Machine-learning estimates, not calculations

Q: What does ML-HSE06 give for the C–Fe complex (CSi–FeC) in 4H-silicon carbide (remark: shallow levels aren't counted)?
A: The transition level above valence band (+1/0) is 1.38 eV.

Task: estimate the ML-r2SCAN result for Zn diffusing interstitially in Si3N4 (silicon nitride) (P63/m, No. 176) (β-phase, 2+ charge state).
Answer: migration barrier 0.06 eV

Q: What does ML-predicted HSE06 give for the Na–Na complex (Na_i–Na_i) in α-quartz silicon dioxide?
A: The binding energy (positive if they attract) (between neutral defects) is 3.46 eV.

Task: estimate the ML-estimated HSE06 result for Cl on O's site next to Mg on Sn's site in rutile SnO2 (P42/mnm) (remark: shallow levels aren't counted).
Answer: transition level above valence band (+3/+1) 0.51 eV

Q: What does surrogate r2SCAN give for Au migration by the vacancy mechanism in TiN (Fm-3m) (rock-salt, on N's site, paired with a vacancy of N)?
A: The migration barrier is 3.57 eV.

Q: What does ML-predicted HSE06 give for a complex of a Si atom occupying a Sc lattice site and an interstitial vanadium atom in C-type scandia (remark: shallow levels aren't counted)?
A: The transition level below conduction band (+2/+1) is 1.46 eV.

Task: estimate the surrogate HSE06 result for the Li–Li complex (Li_i–Li_i) in silicon-I.
Answer: binding energy (positive if they attract) (Li_i(+1) + Li_i(+1) + 2 e⁻ → Li_i–Li_i(0)) -0.03 eV

Task: estimate the ML-r2SCAN result for Co diffusing interstitially in BN (boron nitride) (F-43m, No. 216) (zinc-blende, 2+ charge state).
Answer: migration barrier 1.58 eV

Q: What does ML-predicted HSE06 give for F on Si's site next to N on Si's site in zinc-blende SiGe (F-43m) (an ordered alloy) (remark: shallow levels aren't counted)?
A: The transition level above valence band (0/-1) is 0.96 eV.

Q: What does ML-estimated HSE06 give for the Ti–K complex (Ti_Hf–K_i) in HfO2 (hafnia) (Pca21, No. 29) (remark: shallow levels aren't counted)?
A: The transition level above valence band (+2/+1) is 0.48 eV.

Task: estimate the ML-predicted HSE06 result for the Na–Na complex (Na_i–Na_i) in 2H-aluminum nitride.
Answer: binding energy (positive if they attract) (between neutral defects) 1.43 eV

Task: estimate the ML-r2SCAN result for Al diffusing interstitially in ZnTe (zinc telluride) (F-43m, No. 216) (zinc-blende, 1+ charge state).
Answer: migration barrier 0.97 eV